Rough figures, taken from calculations and perturbed at random.

Our approximate HSE06+SOC estimate of the segregation energy from the bulk for B_Si in the film at the a-Ti0.50Si0.50/Si interface (sample 3, site 2, neighbors: 4 Ti, 4 Si) is about -0.66 eV.
With exchange and correlation described by approximate HSE06, the segregation energy (from the interior of AlN) for Mn in place of Al or Ga at the interface of AlN on GaN(0001) (2.85×10¹⁴ per cm²) (remark: a nearly equal site gives another shift) is 0.0 eV.
Turning to the 2D heterostructure LaOBr/GeI2, the approximate r2SCAN+rVV10 with HSE06 band edges electron barrier from the lower sheet into the upper amounts to about 1.12 eV.
With approximate r²SCAN, the shift of the band offsets (Al0.5Ga0.5As less GaAs) for Sc substituting for Al or Ga at the Al0.5Ga0.5As/GaAs(001) interface (impurity sheet density 1.56×10¹⁴ cm⁻²) is 0.0 eV.
Using approximate r²SCAN, we find that the energy relative to the main interface site (in place of Ge, in the third atomic layer of Si0.25Ge0.75) for P in place of Ge or Si at the interface of Ge on Si0.25Ge0.75(001) (1.59×10¹⁴ per cm²) (remark: the alloy is an ordered stand-in) is about -0.02 eV.
For a Ni2Ge/InGaAs2(110) Schottky junction (remark: this method failed a lab check: a barrier's change between two contacts on one III–V crystal; this method failed a lab check: a barrier's change between two nitrides or other such compounds on Si or Ge), we find the approximate r2SCAN with HSE06 band edges electron barrier to be -0.3 eV.
Question: For Ca on Ga's site next to a vacancy of Ga in beta-Ga2O3 (C2/m) (remark: Ca_Ga–v_Ga can rearrange into a lower defect; v_Ga can rearrange into a lower defect), what is the binding energy (positive if they attract) (Ca_Ga(-1) + v_Ga(0) → Ca_Ga–v_Ga(-1)) in approximate PBE0? Answer: about 1.26 eV.
Within approximate r2SCAN (VASP, relaxed), the shift of the electron barrier for Si-site Se at the junction of amorphous Ti0.50(Si,Ge)0.50 with Si0.5Ge0.5 (wide sample no. 3, plane 3, site no. 1, local environment: 1 Ge, 3 Si) comes to about -0.50 eV.
Question: For Ba-doped Ta at 700 K, what is the free energy of segregation to grain boundaries in approximate r²SCAN? Answer: -1.65 eV.
For S in place of Ge or Si at the interface of Si0.5Ge0.5 on Si(001) (1.69×10¹⁴ per cm²) (remark: the alloy is an ordered stand-in), the approximate r²SCAN segregation energy (from the interior of Si) is 0.04 eV.
Going by approximate r2SCAN+rVV10, the work of separation for the Dy(10-10)/KNbO3(100) interface (remark: this method failed a lab check: work of separation) should be 2.03 J/m².
Going by approximate r2SCAN+rVV10 with HSE06 band edges, the electron barrier from the lower sheet into the upper for GaSe on GeH should be -0.1 eV.
Approximate HSE06 puts the transition level above valence band (0/-1) for an In–S defect pair (In_Ge–S_Ge) in α-germanium (remark: a level of In_Ge–S_Ge(-1) may be missing) at 0.45 eV.
The table lists the approximate r2SCAN (VASP, on a learned potential's structure, cutoff ev: 450, mesh ang: 32, semicore: True) segregation energy per defect for a Σ27(552) CSL boundary in molybdenum with S substituted for the tightly packed Mo atom as -2.4 eV.
